Estimates, from a fitted model

For each compound: ML-estimated heat of formation [eV per atom]; ML-estimated Debye temperature θ_D [K]
La3Bi4 | -1.02 169
NiH2 | 0.01 589
Nb3.3Pt0.7 | -0.28 328
SiIr3O8 | -1.32 463
Hg0.92Cd0.08Se | -0.26 148
CrH4C4O7 | -1.01 351
Cs2Se | -1.32 114
Ba3MgPNbO9 | -3.21 428
SrNbTi2 | 0.09 222
Li3YbPd9 | -0.44 248
Br3ILi2 | -1.15 148
YGe4Li | -0.44 324
Ce2Co2S5 | -1.54 302
Ga1.8Cu0.2Ru | -0.36 385
Bi3Ca5 | -0.94 203
Yb2Li3Ag | -0.14 179
tetragonal Ta5Ge3 (I4/mcm, No. 140) | -0.39 348
K3BO3 | -2.20 304
AsLiMgSe4 | -0.75 217
Ce3Al2 | -0.41 200
monoclinic PCl5 (C2/m, No. 12) | -0.75 160
Y0.95Ti0.05H0.2O1.4 | -3.57 484
Ta3InO7F4 | -3.03 369
Al3Pt | -0.68 387